Surrogate-model predictions:

compound; symmetry; case; functional; remark; IP [eV]
monoclinic Gd2ZnO4; C2/m, no. 12; (010) face, from the bulk band edges; ML-HSE06 hybrid DFT; -; 5.84
orthorhombic Li2Mg2Te3; Cmcm, no. 63; (101) face, from the bulk band edges; ML-HSE06 hybrid DFT; -; 5.66
orthorhombic CaRhAlO4; Cmcm, no. 63; (100) face, from the bulk band edges; ML-HSE06 hybrid DFT; -; 5.47
AgScSe2; R-3m; (01-15) surface, from the bulk band edges; ML-r2SCAN meta-GGA; -; 5.39
monoclinic cesium sodium hexacyanocobaltate(III); P21/c, no. 14; (010) face, from the bulk band edges; ML-r2SCAN meta-GGA; -; 8.02
CuRh5S8; F-43m; (210) surface, from the bulk band edges; ML-HSE06 hybrid DFT; -; 5.90
Mg3MnO2(GdO3)2; C2/m; (10-1) surface, from the bulk band edges; ML-r²SCAN+U; -; 5.82
orthorhombic Ba2ZnO3; Pnma, no. 62; (101) face, from the bulk band edges; ML-r2SCAN meta-GGA; -; 3.24
orthorhombic Ca2(SO4)S; Pbcm, no. 57; (102) face, from the bulk band edges; ML-HSE06 hybrid DFT; -; 5.64
monoclinic strontium tellurite; P21/c, no. 14; (10-1) face, from the bulk band edges; ML-r2SCAN meta-GGA; -; 6.02
C11H10Cl2CuIP2V2; P-1; (010) surface, from the bulk band edges; ML-HSE06 hybrid DFT; -; 5.40
TlF3; R-3c; (10-14) surface, from the bulk band edges; ML-HSE06 hybrid DFT; -; 11.45
Y2Mn3Te3O18; P-6c2; (10-12) surface, from the bulk band edges; ML-HSE06 hybrid DFT; -; 8.25
trigonal CsSmHfH2S3; P3m1, no. 156; (01-11) face, from the bulk band edges; ML-r2SCAN meta-GGA; 4f levels left out; 5.21
trigonal Ag2GaGdO4; P-3m1, no. 164; (10-10) face, from the bulk band edges; ML-HSE06 hybrid DFT; -; 6.02
orthorhombic KSc15Te23; Cmmm, no. 65; (010) face, from the bulk band edges; ML-HSE06 hybrid DFT; -; 4.11
orthorhombic NaC2N3; Pmmn, no. 59; (001) face, from the bulk band edges; ML-r2SCAN meta-GGA; -; 6.46
trigonal C18H18S4; P-3, no. 147; (0001) face, from the bulk band edges; ML-HSE06 hybrid DFT; -; 4.94
Ba4CuAsS3; P63/mmc; (0001) surface, from the bulk band edges; ML-HSE06 hybrid DFT; -; 3.18
Zn2SiO4; R-3; (21-31) surface, from the bulk band edges; ML-r2SCAN meta-GGA; -; 7.48
triclinic Sr2CaCrMo2O12; P-1, no. 2; (01-1) face, from the bulk band edges; ML-HSE06 hybrid DFT; -; 8.27
monoclinic Sr3CoN3; Pc, no. 7; (010) face, from the bulk band edges; ML-r2SCAN meta-GGA; -; 2.61
monoclinic Cs2In2BiSb3; P21, no. 4; (210) face, from the bulk band edges; ML-HSE06 hybrid DFT; -; 3.70
tetragonal CdZnS2; P-4m2, no. 115; (114) face, from the bulk band edges; ML-HSE06 hybrid DFT; -; 6.62